Machine-learning estimates, not calculations

| Formula | Case | Functional | Remark | Result |
|---|---|---|---|---|
| low quartz (SiO2) | substitutional F on the O site next to the Ca_Si substitutional defect | ML-HSE06 | shallow levels aren't counted | (+2/+1) level measured from the valence band maximum 0.45 eV |
| 3C-SiC | interstitial Cl atom next to the C_Si substitutional defect | ML-estimated HSE06 | - | binding energy (positive if they attract) (between neutral defects) 1.67 eV |